Estimates for ideal, clean interfaces

tetragonal CdZnTe$_2$(112) [zincblende (110)] covered by cubic PbSe(110); ML-predicted r2SCAN+rVV10; interface separation energy 0.74 J m-2
Pm-3m YPt3(100) on Pm-3m SrHg(100); ML-predicted r2SCAN+rVV10; interface separation energy 3.32 J m-2
Y(0001) bonded to KBr(001); ML-predicted r2SCAN+rVV10 (remark: this method failed a lab check: a work of adhesion's change between two substrates); work of interfacial separation per unit area 0.44 J m-2
trigonal HfS$_2$(0001) covered by CsCl-type YbIn(100); ML-predicted r2SCAN+rVV10 (remark: this method failed a lab check: work of separation); interface separation energy 1.62 J m-2
cubic ZrB$_{12}$(100) covered by C15 YNi$_2$(110); ML-predicted r2SCAN+rVV10; interface separation energy 4.13 J m-2
cubic YPt$_3$(110) covered by cubic Ta$_3$Al$_2$C(110); ML-predicted r2SCAN+rVV10; interface separation energy 5.4 J m-2
Au(001) bonded to LaGaO$_3$(100); ML-predicted r2SCAN+rVV10 (remark: this method failed a lab check: a work of adhesion's change between two substrates); work of interfacial separation per unit area 0.99 J m-2
P4/mmm FePt(100) on I4/mmm Sr2ZnN2(001); ML-predicted r2SCAN+rVV10 (remark: this method failed a lab check: work of separation); interface separation energy 1.44 J m-2